orthorhombic Sc2AuAl in No. 38 / ML-r2SCAN / lowest bare plasma energy over all polarisations 2.4 eV
trigonal Y3NbSn2C2 in No. 156 / ML-r2SCAN / lowest bare plasma energy over all polarisations 1.5 eV
Zn8In2C3N3 in P-3m1 / ML-r2SCAN / lowest bare plasma energy over all polarisations 0.5 eV
orthorhombic ScBaAl in No. 62 / ML-r2SCAN / lowest bare plasma energy over all polarisations 0.8 eV
rhombohedral LaAu4CoTi2 in No. 166 / ML-r2SCAN / lowest bare plasma energy over all polarisations 1.9 eV
Pt3Sb2P2 in P21/m / ML-r2SCAN / lowest bare plasma energy over all polarisations 2.8 eV
monoclinic Ba2Ca4SiGe3Au4 in No. 13 / ML-r2SCAN / lowest bare plasma energy over all polarisations 1.0 eV
orthorhombic Ti14Nb7Al5Mo7Rh in No. 44 / ML-r2SCAN / lowest bare plasma energy over all polarisations 2.1 eV
Sn5Ge2 in R3m / ML-r2SCAN / lowest bare plasma energy over all polarisations 1.7 eV
triclinic W12SiB35 in No. 1 / ML-r2SCAN / lowest bare plasma energy over all polarisations 2.4 eV
La4AlSnC2 in P-6m2 / ML-r2SCAN / lowest bare plasma energy over all polarisations 0.8 eV
tetragonal GaBiAu in No. 100 / ML-r2SCAN / lowest bare plasma energy over all polarisations 5.6 eV